Rough figures, taken from calculations and perturbed at random.

Our approximate r2SCAN estimate of the E_m (3D) for Pd migration by the interstitial mechanism in BeO (P63mc, wurtzite, charge +2) is about 0.93 eV.
Turning to a W0.25Mo0.75S2/MoSe2 van der Waals heterostructure, the approximate r²SCAN+rVV10 with HSE06 band edges CBO (Mo0.75W0.25S2 − MoSe2) amounts to about 0.0 eV.
The approximate HSE06 value of the (+/3+) level's depth below the conduction band minimum for a vacancy–hydrogen defect pair (V_Se–H_i) in zinc selenide (ZnSe) (remark: at or just beyond a band edge in HSE06) is about 2.20 eV.
For a fluorine–hydrogen defect pair (F_O–H_i) in IGZO (InGaZnO4) (P2/m, atomically ordered alloy), the complex binding energy for neutral defects (positive if bound) expected from approximate HSE06 is -0.59 eV.
The approximate r²SCAN with HSE06 band edges Schottky barrier height for electrons for the Y5Sn3/Ge(111) interface (remark: this method failed its lab check) is -0.24 eV.
In the case of a P63/m Nb3Se4(10-10) contact on Fm-3m Li2Se(110) (remark: this method failed a lab check: a barrier's change between two metals on one substrate), the Schottky barrier height for electrons from approximate r²SCAN+rVV10 with HSE06 band edges is about 1.2 eV.
Estimated highest saddle-point energy for solute jumps for migration of the Be_Cd–V_Cd pair in cadmium telluride (CdTe) (-2 charge state) (remark: The lowest form's or the saddle's largest moves, in the smaller cell and then in HSE06, add up to over 0.8 Å, so HSE06's value is less sure) (approximate r2SCAN): 1.62 eV.
This section concerns As on Ga's site next to Te on As's site in zinc-blende GaAs (F-43m), whose complex binding energy for neutral defects (positive if bound) in approximate HSE06 is about 1.53 eV.
Approximate r2SCAN predicts the grain-boundary segregation free energy ΔG_seg for Rh-doped Ru at 900 K to be 0.06 eV.
For the metastable (+/2+) level relative to the valence band maximum for Li on Mg's site next to N on O's site in MgO (Fm-3m), the approximate HSE06 value is about 1.5 eV.
The approximate r²SCAN+rVV10 with HSE06 band edges result for the VBO (PtSe2 − PbO) of a PbO/PtSe2 van der Waals heterostructure (remark: this method failed a lab check: barrier for holes) is -0.15 eV.
We consider Ga0.5Al0.5Sb/Ga0.0625Al0.9375Sb (substrate: GaSb(001)), for which the approximate HSE06 + spin-orbit coupling VBO (Al0.5Ga0.5Sb − Al0.9375Ga0.0625Sb) is about 0.1 eV.
